Surrogate-model predictions

| crystal | functional | remark | work of separation [J m-2] |
|---|---|---|---|
| Rh(111)/TiC(110) (rock salt structure) interface | ML-predicted r²SCAN+rVV10 | this method has passed no lab check, and failed one on pairs that react | 5.11 |
| NdHg(100) [Pm-3m]/YSi(111) [Cmcm] stack | ML-predicted r²SCAN+rVV10 | - | 1.9 |
| PrB6(111) [Pm-3m]/TaN(10-11) [P-6m2] stack | ML-predicted r²SCAN+rVV10 | - | 3.06 |
| YZn(100) [Pm-3m]/Co2B(211) [I4/mcm] stack | ML-predicted r²SCAN+rVV10 | - | 3.99 |